formula, space group, case, functional, "defect's deepest level, from the nearer band edge [eV]"
Sr4ZrPbO8, I4/mmm, H at an interstitial site (H_i), "ML-r2SCAN, against HSE06's band edges", 0.6
YTaO4 (yttrium tantalate), P2/c, Ce incorporated on the Ta sublattice (Ce_Ta), "ML-r2SCAN, against HSE06's band edges", 1.3
SiS, Cmcm, interstitial H, "ML-r2SCAN+rVV10, against HSE06's band edges", 0.22
CdAlBS4, I-4, Be on B's site, "ML-r2SCAN+rVV10, against HSE06's band edges", 0.7
β-bismuth tantalate, -, Ne at an interstitial site (Ne_i), "ML-r2SCAN, against HSE06's band edges", 0.6
Bi3NbO7, C222_1, Ru at an interstitial site (Ru_i), "ML-r2SCAN, against HSE06's band edges", 1.3
SrO (strontium oxide), P6_3mc, F at an interstitial site (F_i), "ML-r2SCAN, against HSE06's band edges", 1.2
Be2SeS, I-42d, Li on Be's site, "ML-r2SCAN, against HSE06's band edges", 0.7
ZnSnAsP, Cc, Mn incorporated on the Sn sublattice (Mn_Sn), "ML-r2SCAN, against HSE06's band edges", 0.39
CsAlAs2S5, P1, N at an interstitial site (N_i), "ML-r2SCAN+rVV10, against HSE06's band edges", 1.3
Sc3IrO6, R-3, H at an interstitial site (H_i), "ML-r2SCAN, against HSE06's band edges", 1.7
B4As3P, Pmn2_1, H at an interstitial site (H_i), "ML-r2SCAN, against HSE06's band edges", 0.6